# Output of a DFT surrogate for real and hypothetical materials (not calculations)

ML-r²SCAN predicts that Al4Co4Ga3 (I-43m, no. 217) has a shear modulus μ of 65 GPa.
ML-r²SCAN predicts that the Ru(Nb) alloy at 850 K has a grain boundary segregation free energy of -0.3 eV.